Estimated by a model fitted to DFT

| Compound | Functional | Remark | Work of separation [J/m²] |
|---|---|---|---|
| half-Heusler YPtSb(100) with a cubic Mg3NF3(100) overlayer | ML-r2SCAN+rVV10 | - | 0.87 |
| cubic CoGa(110) with a hexagonal ZrNi3(10-10) overlayer | ML-r2SCAN+rVV10 | - | 3.75 |
| orthorhombic SrCaGe(001) with a trigonal HfTe2(0001) overlayer | ML-r2SCAN+rVV10 | this method failed a lab check: work of separation | 0.78 |
| cubic CaS(100) with a cubic GeTe(100) overlayer | ML-r2SCAN+rVV10 | - | 0.61 |
| hexagonal Mg(0001) with an orthorhombic PdGe(011) overlayer | ML-r2SCAN+rVV10 | - | 1.73 |
| cubic LaMg2(110) with a tetragonal TaMoN(001) overlayer | ML-r2SCAN+rVV10 | - | 1.8 |
| monoclinic TaON(11-1) with a tetragonal Fe2B(211) overlayer | ML-r2SCAN+rVV10 | this method failed a lab check: work of separation | 1.96 |
| Fm-3m LaS(100) on Pm-3m YPt3(100) | ML-r2SCAN+rVV10 | - | 3.28 |
| La(001) on a lithium metasilicate-structured Li2SiO3(100) substrate | ML-r2SCAN+rVV10 | this method failed a lab check: a work of adhesion's change between two substrates | 0.66 |
| orthorhombic SrCaSi(101) with a trigonal Ta2C(10-10) overlayer | ML-r2SCAN+rVV10 | this method failed a lab check: work of separation | 2.55 |
| orthorhombic ScGe(001) with a tetragonal Ni2B(101) overlayer | ML-r2SCAN+rVV10 | - | 3.19 |
| Pnma LaFeO3(100) on Pnma Sb2S3(100) | ML-r2SCAN+rVV10 | - | 0.54 |